Machine-learning estimates, not calculations

{"formula": "P6/mmm YGa2(11-20) on Pnma Pt2Ge3(100)", "xc": "ML-predicted r2SCAN+rVV10", "W_sep [J/m2]": 2.75}
{"formula": "Ta(110)/zircon-structured YVO4(100)", "xc": "ML-predicted r2SCAN+rVV10", "remark": "this method failed a lab check: a work of adhesion's change between two substrates", "W_sep [J/m2]": 1.76}
{"formula": "Pm-3m LuMg(100) on R-3c Ga2O3(01-12)", "xc": "ML-predicted r2SCAN+rVV10", "remark": "this method failed a lab check: work of separation", "W_sep [J/m2]": 3.73}
{"formula": "R3m GeTe(11-20) on Pm-3m CsAu(110)", "xc": "ML-predicted r2SCAN+rVV10", "W_sep [J/m2]": 0.63}
{"formula": "film of cubic NdSb(100) on cubic KBr(110)", "xc": "ML-predicted r2SCAN+rVV10", "remark": "this method failed a lab check: work of separation", "W_sep [J/m2]": 0.3}
{"formula": "film of tetragonal NbP(101) on monoclinic Lu2SiO5(10-1)", "xc": "ML-predicted r2SCAN+rVV10", "remark": "this method failed a lab check: work of separation", "W_sep [J/m2]": 1.07}
{"formula": "film of cubic RhSi(100) on hexagonal WN(0001)", "xc": "ML-predicted r2SCAN+rVV10", "W_sep [J/m2]": 4.44}
{"formula": "film of hexagonal SrPd5(10-10) on orthorhombic BeAl2O4(100)", "xc": "ML-predicted r2SCAN+rVV10", "remark": "this method failed a lab check: work of separation", "W_sep [J/m2]": 2.18}
{"formula": "Fm-3m YH2(111) on Pm-3m YbIn(111)", "xc": "ML-predicted r2SCAN+rVV10", "W_sep [J/m2]": 1.56}
{"formula": "P-3m1 SrZn2As2(0001) on Pnma ThS2(001)", "xc": "ML-predicted r2SCAN+rVV10", "W_sep [J/m2]": 1.14}
{"formula": "P213 CoSi(111) on Fm-3m Ca(111)", "xc": "ML-predicted r2SCAN+rVV10", "W_sep [J/m2]": 2.63}
{"formula": "Pnma NiSi(111) on P6/mmm TaB2(10-12)", "xc": "ML-predicted r2SCAN+rVV10", "W_sep [J/m2]": 3.96}
{"formula": "film of hexagonal GaN(10-10) on orthorhombic Cu3PSe4(110)", "xc": "ML-predicted r2SCAN+rVV10", "W_sep [J/m2]": 0.86}
{"formula": "film of cubic Co(111) on cubic Ni3Si(100)", "xc": "ML-predicted r2SCAN+rVV10", "W_sep [J/m2]": 4.63}
{"formula": "CuAu(101) on PtSi(111) (MnP structure)", "xc": "ML-predicted r2SCAN+rVV10", "remark": "this method has passed no lab check, and failed one on pairs that react", "W_sep [J/m2]": 2.26}
{"formula": "film of orthorhombic K2SO4(100) on cubic GaAs(110)", "xc": "ML-predicted r2SCAN+rVV10", "W_sep [J/m2]": 0.33}
{"formula": "film of cubic CoSi2(110) on cubic LaAlO3(110)", "xc": "ML-predicted r2SCAN+rVV10", "remark": "this method failed a lab check: work of separation", "W_sep [J/m2]": 1.81}
{"formula": "film of hexagonal NbN(10-11) on TiSi2(010) [Cmcm]", "xc": "ML-predicted r2SCAN+rVV10", "W_sep [J/m2]": 3.5}
{"formula": "Pt3Sn(111)/cubic perovskite-structured KMgF3(110)", "xc": "ML-predicted r2SCAN+rVV10", "remark": "this method failed a lab check: a work of adhesion's change between two substrates", "W_sep [J/m2]": 0.46}
{"formula": "film of cubic TbTe(100) on orthorhombic Ba3P4(110)", "xc": "ML-predicted r2SCAN+rVV10", "remark": "this method failed a lab check: work of separation", "W_sep [J/m2]": 0.73}
{"formula": "CuAu(101)/V-terminated A15-structured V3Si(111)", "xc": "ML-predicted r2SCAN+rVV10", "remark": "this method has passed no lab check, and failed one on pairs that react", "W_sep [J/m2]": 3.49}
{"formula": "film of cubic PbSe(100) on trigonal CdAs2O6(10-10)", "xc": "ML-predicted r2SCAN+rVV10", "W_sep [J/m2]": 0.73}
{"formula": "film of tetragonal NbP(001) on tetragonal ZnGa2Te4(001)", "xc": "ML-predicted r2SCAN+rVV10", "remark": "this method failed a lab check: work of separation", "W_sep [J/m2]": 2.53}
{"formula": "film of orthorhombic Co2Si(001) on cubic YPt2(111)", "xc": "ML-predicted r2SCAN+rVV10", "W_sep [J/m2]": 3.41}